Estimates, from a fitted model

For each compound: ML-estimated band gap [eV]; ML-estimated thermal conductivity [W/(m K)]; ML-estimated modulus of rigidity [GPa]; ML-estimated Debye θ [K]; ML-estimated bulk modulus [gigapascals]
NdOI, 4.45, 2.86, 23.1, 203, 39.0
tetragonal Co0.0203Cu0.6548Ga0.62Ge0.365S2 (No. 122), 2.24, 2.21, 30.7, 328, 66
Na2Fe2HgO5 (sodium iron mercury oxide), 1.98, 3.40, 34.6, 339, 92
Cs2RbNdBr6 (cesium rubidium neodymium bromide), 5.04, 0.477, 6.5, 121, 13.3
MnScSbO, 0.59, 3.83, 34.4, 282, 70
Sm2FeAg3Br12 (samarium iron silver bromide), 2.34, 0.459, 9.0, 140, 22.8
BeS0.2O0.8, 6.62, 30.8, 113, 994, 163
Sr1.8Pb0.2V3Se5O18, 2.34, 1.33, 27.4, 336, 46.5
BaMg2Zn7Se10 (barium magnesium zinc selenide), 2.83, 1.61, 23.2, 248, 55
La2Hf2O5Se1.94Te0.06, 2.39, 2.73, 55, 318, 111
Pb0.77Sr0.23Te (lead strontium telluride), 0.68, 1.11, 22.4, 171, 40.6
AlC4N4Rb, 7.18, 2.41, 6.0, 189, 14.3
Ga1.96Sn0.04O3 (gallium tin oxide), 4.95, 10.1, 80, 552, 184
FeTe0.41S0.59, 0.65, 2.99, 25.2, 238, 45.6
Ba0.7Sr1.3Fe2O5 (barium strontium iron oxide), 2.07, 3.74, 58, 418, 121
K6Cu2Pt3Se30S4, 1.40, 0.79, 10.9, 171, 21.6
cubic Cd0.5Be0.5Se (cadmium beryllium selenide) (No. 216), 2.89, 3.51, 27.6, 263, 70
orthorhombic Cr0.96Ce0.04P3O9 (No. 20), 3.88, 3.30, 37.6, 480, 38.5
Ba5MnIn6RuO18, 2.05, 2.16, 50, 352, 122
KNdSi0.05Ge0.95S4, 3.20, 1.16, 15.0, 227, 27.5
BaCe2S4 (I-43d), 2.11, 1.07, 31.7, 269, 65
KScSe0.6Mo1.4O6, 2.54, 1.88, 18.8, 290, 38.6
Nd2Ga4O9 (neodymium gallium oxide), 4.36, 6.6, 73, 501, 164
RbTm2SbS7, 2.12, 0.84, 17.7, 216, 32.2